Surrogate-model predictions

4H-SiC, Cd_C-Mg_Si associate
functional: surrogate HSE06
remark: shallow levels aren't counted
(+/0) charge transition level above the VBM: 0.85 eV

wurtzite AlN (P63mc), Mn on Al's site next to Zn on Al's site
functional: ML-predicted HSE06
remark: shallow levels aren't counted
(0/-) charge transition level above the VBM: 1.85 eV

rutile SnO2 (No. 136), As_O-Li_Sn associate
functional: ML-estimated HSE06
remark: shallow levels aren't counted
(+/0) charge transition level above the VBM: 2.13 eV

Si, Ge_Si-V_Si associate
functional: ML-estimated HSE06
remark: shallow levels aren't counted
(+/0) charge transition level above the VBM: 0.21 eV

baddeleyite-type HfO2, Ag_Hf-La_Hf associate
functional: ML-predicted HSE06
remark: shallow levels aren't counted
(3-/4-) charge transition level above the VBM: 2.39 eV

zinc-blende GaSb (F-43m), Ge on Ga's site next to a vacancy of Sb
functional: ML-predicted HSE06
remark: shallow levels aren't counted
(0/-) charge transition level above the VBM: 0.62 eV

cubic Sc2O3 (Ia-3), Zn on Sc's site next to interstitial Fe
functional: ML-predicted HSE06
remark: shallow levels aren't counted
(3+/2+) charge transition level above the VBM: 0.2 eV

rutile (TiO2), S_O-Cr_i associate
functional: ML-estimated HSE06
remark: shallow levels aren't counted
(7+/5+) charge transition level above the VBM: 1.02 eV

ZnTe, Ti_Zn-Li_i associate
functional: ML-HSE06
remark: shallow levels aren't counted
(+/0) charge transition level above the VBM: 1.79 eV

C (No. 227), O_C-F_i associate
functional: ML-HSE06
remark: shallow levels aren't counted
(0/-) charge transition level above the VBM: 3.66 eV

corundum (Al2O3), Re_Al-Sc_Al associate
functional: ML-HSE06
remark: shallow levels aren't counted
(3+/2+) charge transition level above the VBM: 1.21 eV

alpha-quartz SiO2 (No. 154), B_Si-V_Si associate
functional: ML-estimated HSE06
remark: shallow levels aren't counted
(0/-) charge transition level above the VBM: 2.63 eV

hafnon (HfSiO4), N_O-F_i associate
functional: ML-estimated HSE06
remark: shallow levels aren't counted
(+/0) charge transition level above the VBM: 2.05 eV

ZrSiO4 (I41/amd), F on O's site next to interstitial C
functional: ML-HSE06
remark: shallow levels aren't counted
(4+/3+) charge transition level above the VBM: 1.44 eV

fluorite CeO$_{2}$, iron substitutional on cerium complexed with a phosphorus substitutional on cerium
functional: ML-estimated HSE06
remark: shallow levels aren't counted
(-/2-) charge transition level above the VBM: 3.18 eV

BN (No. 216), Si_B-Co_i associate
functional: ML-estimated HSE06
remark: shallow levels aren't counted
(2+/+) charge transition level above the VBM: 3.47 eV

ordered Hf0.5Zr0.5O2 (No. 7), Te_O-F_i associate, modeled as an ordered alloy
functional: ML-estimated HSE06
remark: shallow levels aren't counted
(6+/5+) charge transition level above the VBM: 0.39 eV

α-quartz GeO2, N_O-Ti_Ge associate
functional: estimated HSE06
remark: shallow levels aren't counted
(3+/2+) charge transition level above the VBM: 0.69 eV

beta-Ga2O3 (No. 12), Be_Ga-Na_Ga associate
functional: surrogate HSE06
remark: shallow levels aren't counted
(-/2-) charge transition level above the VBM: 1.89 eV

rhombohedral LaAlO3, Be_Al-F_O associate
functional: surrogate HSE06
remark: shallow levels aren't counted
(+/0) charge transition level above the VBM: 0.51 eV

GaN, Mn_Ga-Ni_i associate
functional: surrogate HSE06
remark: shallow levels aren't counted
(+/0) charge transition level above the VBM: 1.22 eV

bixbyite In2O3, W_In-W_In associate
functional: estimated HSE06
remark: shallow levels aren't counted
(5+/4+) charge transition level above the VBM: 1.85 eV

InP, F_P-Mn_i associate
functional: ML-predicted HSE06
remark: shallow levels aren't counted
(2+/+) charge transition level above the VBM: 0.48 eV

InGaZnO4 (No. 10), N_O-Be_i associate, modeled as an ordered alloy
functional: ML-HSE06
remark: shallow levels aren't counted
(6+/2+) charge transition level above the VBM: 0.49 eV

hexagonal La2O3 (P-3m1), B on La's site next to Si on La's site
functional: ML-predicted HSE06
remark: shallow levels aren't counted
(-/3-) charge transition level above the VBM: 4.68 eV

zinc-blende GaAs (F-43m), interstitial Cr next to interstitial Na
functional: estimated HSE06
remark: shallow levels aren't counted
(2+/+) charge transition level above the VBM: 0.62 eV

beta-Si3N4, Na_Si-Sr_Si associate
functional: surrogate HSE06
remark: shallow levels aren't counted
(0/-) charge transition level above the VBM: 1.25 eV

ZnSe, Y_Zn-Zr_Zn associate
functional: surrogate HSE06
remark: shallow levels aren't counted
(2+/+) charge transition level above the VBM: 1.51 eV

zincblende Si0.5Ge0.5, Ga_Si-C_i associate, modeled as an ordered alloy
functional: surrogate HSE06
remark: shallow levels aren't counted
(+/0) charge transition level above the VBM: 0 eV

ZnO, Ga_O-Si_Zn associate
functional: ML-estimated HSE06
remark: shallow levels aren't counted
(3+/+) charge transition level above the VBM: 0.61 eV

cubic Y2O3 (No. 206), Ag_Y-Al_Y associate
functional: ML-HSE06
remark: shallow levels aren't counted
(-/2-) charge transition level above the VBM: 1.98 eV

GaP, Hf_Ga-Ta_Ga associate
functional: ML-estimated HSE06
remark: shallow levels aren't counted
(+/0) charge transition level above the VBM: 1.9 eV